Rough figures, taken from calculations and perturbed at random

approximate HSE06 run on wurtzite GaN [P63mc], interstitial fluorine (remark: F_i can rearrange into a lower defect) finished: +1/-1 thermodynamic level (from VBM) = 0.61 eV
approximate HSE06 run on α-Al2O3 [R-3c], Cl on O's site next to interstitial O finished: transition level above valence band (+2/+1) = 0.93 eV
approximate HSE06 run on bixbyite In2O3 [Ia-3], C_O substitution paired with a hydrogen atom at an interstitial site finished: +1/-1 level, VBM-referenced = 2.5 eV
approximate HSE06 run on monoclinic HfO2, N on O's site next to Sn on Hf's site (remark: some electrons of N_O–Sn_Hf(-3) may be the host's own) finished: ε(-1/-3) referenced to the valence band edge = 5.16 eV
approximate HSE06 run on diamond cubic Si [Fd-3m], platinum at a silicon site paired with an extra, interstitial sodium atom finished: 0/-1 thermodynamic level (from VBM) = 0.88 eV
approximate HSE06 run on wurtzite AlN [P63mc], Y in place of one Al atom paired with a missing N atom finished: thermodynamic charge transition level (-1/-2) from the valence band = 5.48 eV
approximate HSE06 run on zinc-blende GaAs, complex of sulfur in place of one arsenic atom and tin in place of one gallium atom finished: (+2/0) level measured from the valence band maximum = 1.19 eV
approximate HSE06 run on alpha-quartz SiO2, substitutional S on the O site adjacent to the Hf-on-Si substitution (remark: Hf_Si–S_O(+3) may not be converged; the host may rearrange around Hf_Si–S_O(+2)) finished: +3/+2 level, VBM-referenced = 0.66 eV